ML estimates (not first-principles results)

| Formula | Symmetry | System | Functional | Ionization potential [eV] |
|---|---|---|---|---|
| Ca₃Al₂GaRh₃S₁₂ | C2/m | (101) slab, from the bulk band edges | ML-DFT-r2SCAN | 5.65 |